Crystal; Symmetry; Case; Functional; Remark; Result
rhombohedral As3 Cu4 Pd8 Se21; R3m; -; ML-DFT-r2SCAN; -; shear modulus G 23.9 GPa
a-Si0.44P0.42Ca0.14O2.07; -; -; ML-r²SCAN+rVV10; a learned potential made the glass; elastic modulus 55 GPa
tetragonal Sn1 V1 Zr1; P4/nmm; -; ML-DFT-HSE06; -; estimated energy gap 0.00 eV
a-Ag0.06Ge0.08Sb0.28Se0.58; -; -; ML-r²SCAN+rVV10; a learned potential made the glass; elastic modulus 20.4 GPa
triclinic As2 S2 Si1 Zn3; P1; -; ML-HSE06 with spin-orbit coupling where it matters, averaged at 300 K, over all directions; -; HSE06 mean hole effective mass mh* 0.45 m0
Fe0.54Nb0.12Si0.17B0.17 amorphous alloy; -; -; ML-DFT-r2SCAN; a learned potential made the glass; formation energy -0.10 eV/atom
rhombohedral As1 Li2 Ni3; R-3m; -; ML-DFT-r2SCAN; -; formation energy per atom -0.28 eV/atom
orthorhombic CH3N5OZn; Pbcm; point defect V_Zn; ML-r²SCAN+rVV10 with HSE06 band edges; further charges may be stable; ε(0/−) − Ev 1.63 eV
(0 1 0)-oriented orthorhombic Ca7 O2 Sn3 surface; Cmmm; -; an ML model of the study of adsorption in HSE06 (starting from r²SCAN's structures); -; HSE06 adsorption energy of H -0.05 eV
a-Al0.93La0.07O1.5; -; -; ML-DFT-HSE06; a learned potential made the glass; estimated bandgap with tail states 5.28 eV
trigonal Cs3 S12 Sc7; P31m; T/K = 300; ML-r²SCAN+rVV10; -; κ_lat without phonon-isotope scattering 2.28 W/mK
(1 0 3)-oriented tetragonal As2 In4 S1 Sn1 surface; I-42m; -; ML-r²SCAN+rVV10; -; E_vac − E_VBM 4.93 eV
orthorhombic Ga1 O8 Sb1 Zr2; Immm; -; ML-DFT-r2SCAN; -; formation energy per atom -2.71 eV/atom
a-Si0.58Al0.37Ti0.05O1.815; -; -; an ML model of a learned potential; -; mass density ρm 2.39 g/cm3
CoAs2; C2/m; (20-1) surface; ML-DFT-r2SCAN; -; E_ads(H) from r2SCAN -0.14 eV
HfMg on amorphous Al2O3 with 2 O/nm² between them; -; -; ML-DFT-r2SCAN; "a learned potential made the glass; this method failed a lab check"; effective metal work function 3.42 eV
tetragonal In3 Rh1 Sc4; P4/mmm; -; ML-DFT-r2SCAN; -; formation energy per atom -0.66 eV/atom
rutile-type GeO2 (100)/CuZn (110) interface; -; -; ML-r²SCAN+rVV10 with HSE06 band edges; -; Schottky barrier height for electrons -0.16 eV
PbZr0.5Ge0.5O3/Ca0.5Pb0.5HfO3, pseudomorphic on SrTiO3(001); -; -; an ML model of a dielectric-dependent hybrid+SOC; this method failed a lab check; ΔEc (Ca0.5Pb0.5HfO3 relative to PbZr0.5Ge0.5O3) 1.58 eV
orthorhombic Al1 La1 S3; Pmc2_1; -; ML-DFT-r2SCAN; -; effective mass of holes 1.15 m0
monoclinic Bi32 Ca15 O64 Sn1; C2/m; -; ML-r²SCAN+rVV10; -; shear modulus G 28.6 GPa
La0.5Bi0.5Al0.75Sc0.25O3/SrZrO3 on NdGaO3(001); -; -; an ML model of a dielectric-dependent hybrid+SOC; this method failed a lab check; ΔEv (La0.5Bi0.5Al0.75Sc0.25O3 relative to SrZrO3) 0.71 eV
cubic Rb2PtCl6 (111) contacted by hexagonal Hf2S (0001); -; -; ML-r²SCAN+rVV10 with HSE06 band edges; this method failed a lab check; Schottky barrier height for electrons 0.49 eV
monoclinic Al1 Ga1 Ge1 Ra1 S1 Se5; C2/c; -; ML-r²SCAN+rVV10; without LO-TO splitting; highest-frequency Γ mode without LO–TO splitting 435 1/cm
(01-18)-oriented rhombohedral In1 Pt3 Y2 surface; R-3m; -; ML-DFT-PBEsol; -; workfunction 3.82 eV
LaHf2Zn4HgW; P6/mmm; -; ML-DFT-r2SCAN; -; K0 111 GPa
K3Na4TlI8; Pca21; -; ML-r²SCAN+rVV10; -; effective mass of holes 1.71 m0
a-AlZrOxNy (Al:Zr = 83:17, O:N = 75:25); -; -; ML-DFT-r2SCAN; a learned potential made the glass; static relative permittivity 11.8
amorphous Na7Ti32Se61; -; -; ML-r²SCAN+rVV10; a learned potential made the glass; material density 4.37 g/cm3
amorphous S55La9Ti36; -; -; ML-r²SCAN+rVV10; a learned potential made the glass; formation energy -1.54 eV/atom
monolayer phosphorene on RuO2(110); -; -; ML-r²SCAN+rVV10; -; unrelaxed W_sep 2.14 J m-2
In0.25Al0.75As0.1875P0.8125/GaAs0.875P0.125 on GaAs(001); -; -; ML-HSE06+SOC; this method failed a lab check; ΔEv (In0.25Al0.75As0.1875P0.8125 relative to GaAs0.875P0.125) -0.71 eV